ML-r2SCAN+rVV10 gives the Ca2GeTe4(1 1 -2) surface (space group P2) an E_vac − E_VBM of 5.17 eV.

ML-DFT (r2SCAN) predicts that the SrBa3Si2O8(10-10) surface (space group P-3) has an E_vac − E_VBM of 4.21 eV.

ML-r2SCAN+rVV10 predicts that the BiSrS2F(0 1 0) surface (space group Cc) has an E_vac − E_VBM of 5.21 eV.

ML-DFT (r2SCAN) gives the (010) surface of Sr2Mn5H3S3O9 (space group P1) an E_vac − E_VBM of 4.48 eV.